Estimates, from a fitted model

Each compound, then its ML-estimated S-wave velocity [m/s]
Al2Ge3O12Sr3: 4004
cubic KCl0.85F0.15 (Fm-3m): 2239
molybdenum monocarbide (MoC): 5150
RhSnTi: 2441
HoNiGe: 2646
LaNi2P1.67Ge0.33: 3075
cubic K0.15Li0.85Br (Fm-3m): 1949
Ga2(FeGe)3: 2926